Estimated by a model fitted to DFT

Ir(111) on TiAl-ended Ti3AlN(111) (antiperovskite structure) was studied in ML-predicted r²SCAN+rVV10 (remark: this method has passed no lab check, and failed one on pairs that react), where its work of separation equals 6 J/m².
orthorhombic CoB (001) grown on orthorhombic WP₂ (021) was studied in ML-predicted r²SCAN+rVV10, where its work of separation equals 2.8 J/m².
hexagonal LaCu₂ (101̄1) grown on orthorhombic perovskite NdRhO₃ (001) was studied in ML-predicted r²SCAN+rVV10 (remark: this method failed a lab check: work of separation), where its work of separation equals 3.2 J/m².
Within ML-predicted r²SCAN+rVV10, P-6m2 TaN(10-10) on I4/mmm TiGa3(112) is found to have a work of separation of 1.7 J/m².
Within ML-predicted r²SCAN+rVV10, Cmcm NbB(111) on P4/mmm CuAu(101) is found to have a work of separation of 3.2 J/m².
In (101) on ilmenite-type ZnTiO₃ (0001) was studied in ML-predicted r²SCAN+rVV10 (remark: this method failed a lab check: a work of adhesion's change between two substrates), where its work of separation equals 0.7 J/m².
Within ML-predicted r²SCAN+rVV10, I41md NbP(101) on P21/c NdPO4(010) (remark: this method failed a lab check: work of separation) is found to have a work of separation of 0.8 J/m².
rhombohedral NdAlO₃ (101̄4) grown on cubic ZrO₂ (110) was studied in ML-predicted r²SCAN+rVV10, where its work of separation equals 2 J/m².
P63/mmc Hf(10-11) on P63/mmc Ti2AlN(0001) was studied in ML-predicted r²SCAN+rVV10, where its work of separation equals 4.2 J/m².
Within ML-predicted r²SCAN+rVV10, Pm-3m Ti3AlC(100) on P63/mmc Sr(10-11) is found to have a work of separation of 1.5 J/m².
Within ML-predicted r²SCAN+rVV10, rhombohedral PdCoO₂ (011̄2) grown on P-Ti₃AlC (100) is found to have a work of separation of 3.5 J/m².
Within ML-predicted r²SCAN+rVV10, body-centered cubic Mo (111) grown on hexagonal ZrNi₃ (0001) is found to have a work of separation of 3.9 J/m².
P63/mmc Hf2S(10-12) on Fm-3m Co(100) was studied in ML-predicted r²SCAN+rVV10, where its work of separation equals 3.7 J/m².
Within ML-predicted r²SCAN+rVV10, cubic LaB₆ (111) grown on cubic BaMoO₃ (111) is found to have a work of separation of 3.2 J/m².
Within ML-predicted r²SCAN+rVV10, hexagonal LiPd (101̄0) grown on orthorhombic Nb₂B₃ (111) is found to have a work of separation of 3.4 J/m².
Within ML-predicted r²SCAN+rVV10, Co (0001) on Mo-terminated CuAl2-type Mo₂B (001) (remark: this method has passed no lab check, and failed one on pairs that react) is found to have a work of separation of 5 J/m².
Within ML-predicted r²SCAN+rVV10, hexagonal WN (101̄2) grown on rutile-type IrO₂ (110) is found to have a work of separation of 4 J/m².
Within ML-predicted r²SCAN+rVV10, Fm-3m LaSe(100) on I-4 ZnGa2Te4(100) (remark: this method failed a lab check: work of separation) is found to have a work of separation of 0.9 J/m².
orthorhombic Pd₃S (001) grown on monoclinic SrBi₂O₄ (100) was studied in ML-predicted r²SCAN+rVV10 (remark: this method failed a lab check: work of separation), where its work of separation equals 0.9 J/m².
Within ML-predicted r²SCAN+rVV10, Pb (001) on α-MoB-type MoB (110) (remark: this method has passed no lab check, and failed one on pairs that react) is found to have a work of separation of 1.6 J/m².
Within ML-predicted r²SCAN+rVV10, F-43m InP(110) on I4/mcm BaTe2(101) is found to have a work of separation of 0.8 J/m².
orthorhombic Zr₃AlN (001) grown on hcp Er (101̄0) was studied in ML-predicted r²SCAN+rVV10, where its work of separation equals 2.7 J/m².
rhombohedral Ti₈C₅ (0001) grown on body-centered cubic Na (110) was studied in ML-predicted r²SCAN+rVV10, where its work of separation equals 1.3 J/m².
monoclinic ScNbO₄ (110) grown on cubic CdS (110) was studied in ML-predicted r²SCAN+rVV10, where its work of separation equals 0.5 J/m².
Within ML-predicted r²SCAN+rVV10, Pmn21 TaIrTe4(001) on Cmcm FeAl6(111) is found to have a work of separation of 0.6 J/m².
Within ML-predicted r²SCAN+rVV10, trigonal CaMg₂As₂ (101̄1) grown on trigonal BaMg₂P₂ (101̄1) is found to have a work of separation of 1.1 J/m².
Within ML-predicted r²SCAN+rVV10, Pnma Co2Si(101) on Fm-3m GeTe(111) (remark: this method failed a lab check: work of separation) is found to have a work of separation of 2.4 J/m².
tetragonal Nb₃B₂ (100) grown on tetragonal ZrAl₃ (101) was studied in ML-predicted r²SCAN+rVV10, where its work of separation equals 3.9 J/m².
tetragonal BaO₂ (001) grown on tetragonal MgSiAs₂ (001) was studied in ML-predicted r²SCAN+rVV10, where its work of separation equals 0.4 J/m².
delafossite PtCoO₂ (011̄2) grown on orthorhombic PtGe₂ (110) was studied in ML-predicted r²SCAN+rVV10, where its work of separation equals 1.5 J/m².
Within ML-predicted r²SCAN+rVV10, P21/c NdS2(100) on P-3m1 SrZn2P2(10-11) is found to have a work of separation of 0.9 J/m².
Sn (100) on C (111) (diamond type) was studied in ML-predicted r²SCAN+rVV10 (remark: this method failed its lab check), where its work of separation equals 0.5 J/m².